Surrogate-model predictions

crystal & symmetry & case & method & result \\
\hline
Ge & Fd-3m & Pd hopping via vacancies, diamond-cubic, on Ge's site, paired with a vacancy of Ge, charge -2 & estimated r2SCAN & migration energy 0.98 eV \\
anatase TiO2 & - & F_O with a neighbouring V_O in charge state +3 & estimated HSE06 & hopping barrier for long-range diffusion 1.35 eV \\
GaP & - & Sb(i) in the 0 charge state, zinc-blende & surrogate HSE06 & activation energy for migration 0.78 eV \\
zinc-blende InP & - & interstitial Pd atom, q = +2 & ML-estimated HSE06 & migration barrier 0.85 eV \\
SiC & F-43m & Sn hopping via vacancies, 3C, on C's site, paired with a vacancy of C, charge -1 & ML-r2SCAN & diffusion barrier 5.79 eV \\
C & Fd-3m & Zn on interstitial sites in the +2 charge state, diamond-cubic & surrogate r2SCAN & rate-limiting migration barrier 1.17 eV \\
AlAs & F-43m & Cd migration by the interstitial mechanism, zinc-blende, charge +2 & ML-estimated r2SCAN & migration energy 0.65 eV \\
wurtzite GaN & - & -2 state of O_int & ML-predicted HSE06 & long-range migration barrier 1.65 eV \\
rutile GeO2 & - & N atom at an interstitial site carrying total charge -3 & ML-estimated r2SCAN & migration barrier 1.73 eV \\
HfSiO4 & - & Mo in interstitial configuration in charge state 0, zircon-type & ML-estimated r2SCAN & migration barrier 0.93 eV \\
ZnS & - & +1 state of Sb(Zn) diffusing via V(Zn), zinc-blende & ML-HSE06 & migration barrier 2.04 eV \\
BAs & F-43m & diffusing H interstitials in charge state -1, zinc-blende & ML-estimated r2SCAN & hopping barrier for long-range diffusion 1.14 eV \\
bcc Nb & - & Re(Nb) diffusing via V(Nb) & ML-predicted r2SCAN & rate-limiting migration barrier 1.73 eV \\
ZnSe & F-43m & Hf_i(0), zinc-blende & estimated HSE06 & diffusion barrier 1.36 eV \\
TiN & - & La_N with a neighbouring V_N, rock-salt & ML-predicted r2SCAN & kinetic barrier to long-range diffusion 3.91 eV \\
Al2O3 & C2/m & Ba atom at an interstitial site [+2], θ-phase & ML-r2SCAN & migration energy 1.31 eV \\